Machine-learned estimates follow: all values approximate what the named method would give, and none is a calculation or measurement. Some random noise has been added.

Result for As on N's site next to Te on N's site in wurtzite AlN (P63mc), surrogate DFT-HSE06 level, association energy (neutral defects, energy cost of separating the pair): 0.4 eV.
With the surrogate DFT-HSE06 functional, the binding energy (neutral pair relative to its separate neutral parts, positive if bound) for a vacant Te site and a single La atom replacing Te in adjacent positions in the ML molybdenum ditelluride lattice works out to about 0.5 eV.
Modelling In incorporated on the Y sublattice adjacent to the Fe interstitial in cubic yttrium sesquioxide (#206) with surrogate DFT-HSE06, one finds that the binding energy Eb (neutral pair from neutral constituents, energy cost of separating the pair) is about 1.11 eV.
The short answer is that the surrogate DFT-HSE06 binding energy of the complex (neutral defects, > 0 is attractive) for the vacancy–ruthenium complex (Va_W–Ru_i) in 2H-WS2 (P6_3/mmc) is 4.3 eV.
Our surrogate DFT-HSE06 estimate of the binding energy (positive if they attract) (between neutral defects) for Pt on Si's site next to interstitial Cl in Si2N2O (Cmc21) is 2.88 eV.
For reference, the surrogate DFT-HSE06 defect-pair binding energy for ML tungsten disulfide containing an extra O atom on the monolayer and a single C atom replacing W as nearest neighbours (remark: all defects neutral) is 1.0 eV.
The entry for La on Mo's site next to interstitial F in 2H-MoS2 (P63/mmc) records the surrogate DFT-HSE06 binding energy (positive = bound) for neutral pair from neutral constituents as 1.2 eV.
The surrogate DFT-HSE06 functional places the E_b (neutral pair from neutral constituents, isolated defects minus complex) for the nitrogen-sulfur pair (N(As)–S(As)) in aluminium arsenide at 0.63 eV.
For reference, the surrogate DFT-HSE06 binding energy of the complex for neutral defects (positive = bound) for a lithium atom occupying a beryllium lattice site adjacent to a hydrogen atom occupying an oxygen lattice site (Li$_{Be}$–H$_{O}$) in wurtzite beryllium oxide (P6$_3$mc, no. 186) is 1.9 eV.
The surrogate DFT-HSE06 prediction for the E_b (positive = bound) for neutral defects of the Sc_i–Ni_Cd complex in zinc-blende cadmium telluride is 2.1 eV.
Density functional theory with surrogate DFT-HSE06 puts the pair binding energy (neutral defects, isolated defects minus complex) for a Re–Y defect pair (ReSi–YSi) in 3C-SiC at about 1.02 eV.
With exchange and correlation described by surrogate DFT-HSE06, the binding energy (positive if they attract) (between neutral defects) for the vanadium interstitial neighboring the C interstitial in h-boron nitride (P6_3/mmc) is about 3.4 eV.
For the E_bind for neutral defects (positive = bound) of a missing Ce atom paired with Li incorporated on the Ce sublattice in ceria (CeO₂) (Fm3̄m, #225), surrogate DFT-HSE06 yields -0.28 eV.
